{"compound": "intermetallic Zn7Ga", "space_group": "Fm-3m", "method": "ML-DFT-r2SCAN", "product of resistivity and mean free path [×10⁻¹⁶ Ω m²]": 6.9}
{"compound": "intermetallic LaGa4", "space_group": "I4/mmm", "method": "ML-DFT-r2SCAN", "product of resistivity and mean free path [×10⁻¹⁶ Ω m²]": 16.4}
{"compound": "intermetallic Pt9In2Bi", "space_group": "P4/mmm", "method": "ML-DFT-r2SCAN", "product of resistivity and mean free path [×10⁻¹⁶ Ω m²]": 25.3}
{"compound": "Y5PdZn2", "space_group": "Pbam", "method": "ML-DFT-r2SCAN", "product of resistivity and mean free path [×10⁻¹⁶ Ω m²]": 29.1}
{"compound": "La5Hf5Nb5GaW2", "space_group": "P1", "method": "ML-DFT-r2SCAN", "product of resistivity and mean free path [×10⁻¹⁶ Ω m²]": 20.1}
{"compound": "CaIr4Sb2", "space_group": "P4/nmm", "method": "ML-DFT-r2SCAN", "product of resistivity and mean free path [×10⁻¹⁶ Ω m²]": 20.9}
{"compound": "intermetallic Ta6CrHf", "space_group": "I4/mmm", "method": "ML-DFT-r2SCAN", "product of resistivity and mean free path [×10⁻¹⁶ Ω m²]": 7.6}
{"compound": "intermetallic Pr3Co4Pb4", "space_group": "Immm", "method": "ML-DFT-r2SCAN", "product of resistivity and mean free path [×10⁻¹⁶ Ω m²]": 35.4}
{"compound": "CoAuS4", "space_group": "P2/m", "method": "ML-r²SCAN+rVV10", "product of resistivity and mean free path [×10⁻¹⁶ Ω m²]": 443}
{"compound": "PtAgAu2", "space_group": "Fm-3m", "method": "ML-DFT-r2SCAN", "product of resistivity and mean free path [×10⁻¹⁶ Ω m²]": 10.6}
{"compound": "CaYZnCuP4Pd2", "space_group": "Pmmn", "method": "ML-DFT-r2SCAN", "product of resistivity and mean free path [×10⁻¹⁶ Ω m²]": 26.2}
{"compound": "intermetallic SrCa2Ir2", "space_group": "C2/m", "method": "ML-DFT-r2SCAN", "product of resistivity and mean free path [×10⁻¹⁶ Ω m²]": 35.3}
{"compound": "Al2Ni2In3", "space_group": "Cmmm", "method": "ML-DFT-r2SCAN", "product of resistivity and mean free path [×10⁻¹⁶ Ω m²]": 12.7}
{"compound": "intermetallic Ta12Fe3Ir", "space_group": "F-43m", "method": "ML-DFT-r2SCAN", "product of resistivity and mean free path [×10⁻¹⁶ Ω m²]": 22.8}
{"compound": "magnesium zinc indium telluride (Mg2Zn3In8Te16)", "space_group": "R-3", "method": "ML-r²SCAN+rVV10", "product of resistivity and mean free path [×10⁻¹⁶ Ω m²]": 70}
{"compound": "intermetallic Ta5Nb2Fe6", "space_group": "R-3m", "method": "ML-DFT-r2SCAN", "product of resistivity and mean free path [×10⁻¹⁶ Ω m²]": 21.4}
{"compound": "MnZn4CuNiAu", "space_group": "Pmmm", "method": "ML-DFT-r2SCAN", "product of resistivity and mean free path [×10⁻¹⁶ Ω m²]": 12.4}
{"compound": "Fe5Co6TcIrPt5", "space_group": "Cmce", "method": "ML-DFT-r2SCAN", "product of resistivity and mean free path [×10⁻¹⁶ Ω m²]": 14.5}
{"compound": "calcium silver nitride (CaAgN)", "space_group": "C2/m", "method": "ML-r²SCAN+rVV10", "product of resistivity and mean free path [×10⁻¹⁶ Ω m²]": 31.2}
{"compound": "La2Pd4Ge3Sn", "space_group": "P4mm", "method": "ML-DFT-r2SCAN", "product of resistivity and mean free path [×10⁻¹⁶ Ω m²]": 12.9}
{"compound": "intermetallic Sr3Au4Zn7", "space_group": "C2/m", "method": "ML-DFT-r2SCAN", "product of resistivity and mean free path [×10⁻¹⁶ Ω m²]": 17.9}
{"compound": "intermetallic Hf6CoIr", "space_group": "I4/mmm", "method": "ML-DFT-r2SCAN", "product of resistivity and mean free path [×10⁻¹⁶ Ω m²]": 16.4}
{"compound": "Cr2TaO6", "space_group": "P-31m", "method": "ML-r²SCAN+U", "product of resistivity and mean free path [×10⁻¹⁶ Ω m²]": 33.5}
{"compound": "lithium iron germanide (Li3Fe6Ge4)", "space_group": "C2/m", "method": "ML-DFT-r2SCAN", "product of resistivity and mean free path [×10⁻¹⁶ Ω m²]": 27.2}
{"compound": "CrBr2F2", "space_group": "P31m", "method": "ML-r²SCAN+U+rVV10", "product of resistivity and mean free path [×10⁻¹⁶ Ω m²]": 35.6}
{"compound": "Ba2Pd4InSb", "space_group": "R-3m", "method": "ML-DFT-r2SCAN", "product of resistivity and mean free path [×10⁻¹⁶ Ω m²]": 19.1}
{"compound": "Ga2Ni4As4Pd3Rh3", "space_group": "Fmmm", "method": "ML-DFT-r2SCAN", "product of resistivity and mean free path [×10⁻¹⁶ Ω m²]": 17.4}
{"compound": "rhodium zirconium telluride (RhZr3Te6)", "space_group": "Pnnm", "method": "ML-DFT-r2SCAN", "product of resistivity and mean free path [×10⁻¹⁶ Ω m²]": 41.4}
{"compound": "strontium rhodium antimonide (SrRh2Sb2)", "space_group": "P4/nmm", "method": "ML-DFT-r2SCAN", "product of resistivity and mean free path [×10⁻¹⁶ Ω m²]": 16.3}
{"compound": "intermetallic CaNi6Sn4", "space_group": "P-6m2", "method": "ML-DFT-r2SCAN", "product of resistivity and mean free path [×10⁻¹⁶ Ω m²]": 17.3}
{"compound": "ScFe4N12", "space_group": "Im-3", "method": "ML-DFT-r2SCAN", "product of resistivity and mean free path [×10⁻¹⁶ Ω m²]": 35.8}
{"compound": "TiV6Ga6PtRh2", "space_group": "P4/mmm", "method": "ML-DFT-r2SCAN", "product of resistivity and mean free path [×10⁻¹⁶ Ω m²]": 21.2}